Estimates from a network trained on simulations for materials that may not exist (not calculations):

crystal & symmetry & system & theory & remark & result \\
\hline
Si$_{0.75}$B$_{0.19}$Sr$_{0.06}$O$_{1.845}$ glass & - & - & ML-r²SCAN & a learned potential made the glass & static relative permittivity 4.4 \\
Cu13 O36 Pa9 Ta3 & P1, no. 1 & neutral vacancy on the O sublattice, oxygen-rich environment & ML-r²SCAN & - & E$_{f}$ 4.2 eV \\
CaCuGeCO6 & P1 & - & ML-r²SCAN+U and HSE06 & - & ion-clamped dielectric constant 3.2 \\
Si(110) contacted by Zr$_{5}$Te$_{4}$, with interfacial Au & - & - & ML-r²SCAN with HSE06 band edges & this method failed a lab check & n-type SBH 0.5 eV \\